# A fitted model's guesses for materials that may not exist (not first-principles results)

We ran an ML model of a learned potential on Al$_{0.84}$La$_{0.1}$Mg$_{0.06}$O$_{1.47}$ glass and found that its density is 3.41 g/cm3.
When Ru$_{2}$B$_{3}$(10$\bar{1}$2)/MgTe$_{2}$O$_{5}$(010), fit 2 is calculated with ML-r²SCAN+rVV10 (remark: this method failed a lab check), the work of separation is 1.84 J/m2.
When Mg vacancy diffusion in MgBeTe$_{2}$ (I$\bar{4}$2d) (ion charge: 2, path: the easiest) is calculated with ML-r²SCAN on a learned potential's paths, the migration energy ΔE$_{m}$ is 0.66 eV.
When NbErSr2O6 (#14) is calculated with ML-r2SCAN, the average lattice thermal conductivity κ$_{L}$ at room temperature without isotope scattering (Boltzmann transport equation, r2SCAN) is 2.92 W m-1 K-1.
We ran ML-r²SCAN with HSE06 band edges on a La substitutional on Ba in Ba$_{2}$SrTeO$_{6}$ (R$\bar{3}$) (in the growth that favours it most) (remark: further charges may be stable) and found that its formation energy with the Fermi level at midgap is 0.40 eV.
When a Cl substitutional on S in HgS (F$\bar{4}$3m) is calculated with ML-r²SCAN+rVV10 with HSE06 band edges (remark: further charges may be stable), the charge-state transition level (+1/0) referenced to the VBM is 0.38 eV.
When V(110) deposited on wolframite-type MgWO$_{4}$(010) is calculated with ML-r²SCAN+rVV10 (remark: this method failed a lab check), the work of separation is 1.92 J/m2.
When Ag$_{2}$SnTe$_{3}$ (Imm2) is calculated with ML-r²SCAN+rVV10, the unscreened plasma frequency is 0.72 eV.
When Si$_{0.45}$Al$_{0.42}$Ta$_{0.13}$O$_{1.855}$ glass is calculated with ML-r2SCAN (remark: a learned potential made the glass), the estimated energy gap including band tails is 3.95 eV.
We ran ML-r2SCAN on YAcO3 (#148) and found that its static k value is 17.4.
We ran an ML model of a dielectric-dependent hybrid + spin-orbit coupling on the Na$_{0.5}$K$_{0.5}$TaO$_{3}$/LaSc$_{0.25}$Al$_{0.75}$O$_{3}$ heterojunction (substrate: Sr$_{0.5}$Pb$_{0.5}$TiO$_{3}$(001)) (remark: this method failed a lab check) and found that its conduction band step from K$_{0.5}$Na$_{0.5}$TaO$_{3}$ to LaAl$_{0.75}$Sc$_{0.25}$O$_{3}$ is 2.28 eV.
When RuO$_{2}$(110)/GaSb(100) is calculated with ML-r²SCAN+rVV10 (remark: this method failed a lab check), the work of separation is 1.73 J/m2.
When Ti$_{0.72}$Te$_{0.16}$Bi$_{0.12}$O$_{1.94}$ glass is calculated with ML-r2SCAN (remark: a learned potential made the glass), the static dielectric constant is 29.2.
We ran ML-HSEsol on Sc16PoTe8Se15 (Cmm2) and found that its estimated energy band gap is 1.21 eV.
We ran ML-r2SCAN on CuNi$_{8}$IrPt$_{8}$ (Pm) and found that its unscreened plasma frequency is 4.57 eV.
When C$_{4}$H$_{4}$CdCl$_{2}$N$_{6}$ (C2/c) is calculated with ML-r²SCAN+rVV10, the m$_{e}$* is 5.5 m0.
When crystalline Ti3HfC4 on amorphous HfO2 with 2 O/nm² between them is calculated with ML-r2SCAN (remark: a learned potential made the glass), the unrelaxed work of adhesion is 3.99 J/m2.
We ran ML-r2SCAN on PtMn$_{3}$B$_{2}$ (Cm) and found that its unscreened plasma frequency is 2.39 eV.
When amorphous Si22.7La7.8Al5O64.5 is calculated with ML-r2SCAN (remark: a learned potential made the glass), the static dielectric constant is 8.3.
When Hf$_{2}$Ti$_{2}$SiSn$_{2}$Ge (I$\bar{4}$2d) is calculated with ML-DD-RSH-CAM with spin-orbit coupling, the estimated energy band gap is 0.36 eV.
When amorphous Co50Ge50 oxynitride with 25% N is calculated with ML-r²SCAN+rVV10 (remark: a learned potential made the glass), the elastic modulus is 92 GPa.
We ran ML-HSE06 on Ag18Bi5CoSe18 (P1) and found that its estimated energy band gap is 0.53 eV.
When the (001) surface of Ba$_{2}$PtZn$_{2}$ (C2/m) is calculated with ML-r2SCAN, the work function is 2.41 eV.
We ran ML-r²SCAN with HSE06 band edges on a native S interstitial in Gd$_{2}$SiS$_{5}$ (P2$_{1}$/c) (remark: further charges may be stable) and found that its charge-state transition level (+1/0) referenced to the VBM is 0.84 eV.
When Ge$_{57}$Te$_{43}$ glass is calculated with ML-r²SCAN+rVV10 (remark: a learned potential made the glass), the elastic modulus is 35.5 GPa.
We ran ML-r2SCAN on amorphous Si95Ba5 oxide (remark: a learned potential made the glass) and found that its formation energy per atom is -2.94 eV per atom.
When Ca2Bi4Sn (I4/mmm) is calculated with ML-r²SCAN+rVV10, the formation energy from the elements is -0.44 eV per atom.
When Na(110) deposited on Al-terminated γ-LiAlO2-type LiAlO$_{2}$(101) is calculated with ML-r²SCAN+rVV10 with HSE06 band edges, the φ$_{Bn}$ is 1.94 eV.
When Sr6Zn2CdSn3Se15 (Cmc21) is calculated with ML-r²SCAN+rVV10, the estimated energy band gap is 1.17 eV.
When Rb$_{2}$K$_{2}$CaBr$_{6}$ (C2/m) is calculated with ML-r²SCAN+rVV10, the m$_{e}$* is 0.41 m0.
When AgNi(O$_{2}$)$_{2}$ (P$\bar{1}$) is calculated with ML-r²SCAN+U, the bulk modulus B is 116 GPa.
We ran ML-r²SCAN+rVV10 on C$_{6}$H$_{13}$Cl$_{2}$CoN$_{5}$O$_{4}$ (P$\bar{1}$) and found that its formation energy from the elements is -0.47 eV per atom.